Estimates from a network trained on simulations for materials that may not exist (not first-principles results).

We ran ML-HSE06 hybrid DFT on NiHgS in R3m and found that its predicted band-gap energy is 0.10 eV.
When an aluminum-on-zinc substitution (AlZn) in Zn2BaAs2 in Pnma is calculated with ML-r²SCAN with HSE06 band edges (remark: further charges may be stable), the (0/+1) charge transition level above the VBM is 0.81 eV.
When a native oxygen interstitial (O_{i}) in Ta2TiO7 in Pa-3 is calculated with ML-r²SCAN with HSE06 band edges (remark: further charges may be stable), the (0/+1) charge transition level above the VBM is 1.59 eV.
We ran ML-r²SCAN+rVV10 with HSE06 band edges on Sb(0001) on ZrSiO4(101) (zircon structure) and found that its electron injection barrier is 3.82 eV.
When shandite Pb2Ni3S2 is calculated with ML-r2SCAN meta-GGA, the plasma energy ħω_p is 2.72 eV.
When 1L-GaTe on a zirconium nitride (100) electrode is calculated with ML-r²SCAN+rVV10 with HSE06 band edges (remark: this method failed a lab check), the electron injection barrier is 0.30 eV.
We ran ML-r²SCAN+rVV10 on zirconium disilicide (001) with a CuAu (101) overlayer (remark: this method failed a lab check) and found that its separation work is 2.60 J/m2.
When Ti3Pb in contact with a-HfSiO4 is calculated with ML-r2SCAN meta-GGA (remark: a learned potential made the glass), the unrelaxed interfacial separation energy per unit area is 1.10 J/m2.
When the (011) surface of FrAl6Ag3S11 in P-1 (from the bulk band edges) is calculated with ML-r2SCAN meta-GGA, the ionization energy is 5.74 eV.
We ran ML-r2SCAN meta-GGA on GaSn3Ca4 in I4/mmm and found that its compression modulus is 41.8 GPa.
We ran ML-HSE06 hybrid DFT on a-S-As-Se-Sb (34 at.% As, 20 at.% Se and 11 at.% Sb, balance S) (remark: a learned potential made the glass) and found that its predicted bandgap energy with band tails omitted is 2.29 eV.
We ran ML-HSE06 hybrid DFT on amorphous Al97Ti3 oxide (remark: a learned potential made the glass) and found that its predicted electronic band gap taking tail states into account is 4.73 eV.
When a sulfur-on-cadmium antisite (SCd) in Cd2ZnS3 in Imm2 is calculated with ML-r²SCAN with HSE06 band edges (remark: further charges may be stable), the (0/+1) charge transition level above the VBM is 0.72 eV.
We ran an ML model of a dielectric-dependent hybrid+SOC on the β-(Al0.75Ga0.25)2O3/β-(Al0.375Ga0.625)2O3 heterojunction (substrate: β-AlGaO3(001)) (remark: this method failed a lab check) and found that its valence band offset (first layer relative to the second layer) is -0.23 eV.
When cubic barium stannate (100) with a B1 erbium arsenide (100) overlayer is calculated with ML-r²SCAN+rVV10 (remark: this method failed a lab check), the ideal work of separation (W_sep) is 1.94 J/m2.
We ran ML-r²SCAN+rVV10 with HSE06 band edges on a phosphorus-on-sulfur substitution (PS) in BiAgLa2S5 in Pnma (remark: further charges may be stable) and found that its (-1/0) charge transition level above the VBM is 0.40 eV.